an ML model of a dielectric-dependent hybrid with spin–orbit coupling gives a β-Al0.25In0.5Ga1.25O3/β-In0.5Al1.5O3 heterostructure, (001) orientation, at the in-plane lattice constant of β-In0.5Ga1.5O3 (remark: this method failed a lab check) a CBM of β-Al1.5In0.5O3 relative to β-Al0.25In0.5Ga1.25O3 of 0.89 eV. ML-r2SCAN gives a dilute Nb dopant in fcc Pd a solution energy referenced to the solute's elemental chemical potential of -2.61 eV.